Estimates, from a fitted model

compound | ML-estimated longitudinal sound velocity [km s⁻¹]
AuCuOZr: 4.39
SrIn₁.₉₉Sc₀.₀₁O₄: 5.8
Se0.05Sn0.95 (I41/amd): 3.20
TmLi2: 3.11
La₃Pd₇Si₆: 5.2
AlMoZr: 6.0
ZnAgYTe3: 3.24
Mn3Co2(GeO4)3: 6.5